Calculated results with some random noise added

{"formula": "β-Ga2O3", "case": "Be_Ga-C_O pair", "xc": "approximate HSE06", "remark": "the host may rearrange around C_O(+2)", "reaction energy gain for Be_Ga(-1) + C_O(+2) → Be_Ga–C_O(+1) [eV]": 0.86}